Machine-learning estimates, not calculations

According to estimated r2SCAN+rVV10, MnAl(001) (P4/mmm) on top of Ta2B(001) (I4/mcm) has a work of separation (WoS) of 4.8 J/m².

At the estimated r2SCAN+rVV10 level, YB2(10-11) (P6/mmm) on top of V2C(111) (Pbcn) shows a work of separation (WoS) of 3.7 J/m².

At the estimated r2SCAN+rVV10 level, Ni3Sn4(100) (C2/m) on top of CrB(111) (Cmcm) shows a work of separation (WoS) of 3.2 J/m².

At the estimated r2SCAN+rVV10 level, P6/mmm YSi2(10-10) on P-3m1 ZrTe2(0001) shows a work of separation (WoS) of 0.4 J/m².